| compound | symmetry | theory | electron effective mass for density of states calculations [m_e] |
|---|---|---|---|
| barium tin telluride Ba4SnTe5 | I4/mmm | ML-r2SCAN+rVV10 | 1.01 |
| Mn2K3I2Cl5 | R-3 | ML-r2SCAN+U+rVV10 | 5.3 |
| Sc2CdCS6 | R3 | ML-r2SCAN | 3.0 |
| cobalt titanium tantalum oxide CoTiTaO6 | Cm | ML-r2SCAN+U | 3.0 |
| Sn15SiO32 | Fmmm | ML-r2SCAN | 0.228 |
| Ge5H8Hf2Te2 | Pnma | ML-r2SCAN+rVV10 | 1.65 |
| NaLa3GeS7 | C2/c | ML-r2SCAN | 1.64 |
| Rb4At3F | Immm | ML-r2SCAN+rVV10 | 0.32 |
| rubidium potassium lithium germanide RbK2LiGe4 | Cmcm | ML-r2SCAN | 0.98 |
| potassium thallium molybdenum fluoride K3TlMo2F12 | P-1 | ML-r2SCAN+U | 4.2 |
| cesium gadolinium silver oxide Cs2Gd4Ag4O9 | C2/m | ML-r2SCAN | 0.99 |
| strontium cerium zirconium nitride Sr3Ce2ZrN6 | C2/m | ML-r2SCAN | 4.4 |
| BiPO4 (bismuth(III) phosphate) | I-4 | ML-r2SCAN+U | 2.7 |
| calcium vanadium oxide Ca4VO4 | P-1 | ML-r2SCAN | 1.40 |
| VTiO4 | C2/m | ML-r2SCAN+U | 5.1 |
| Rb2BaSe2O8 | R-3m | ML-r2SCAN | 0.53 |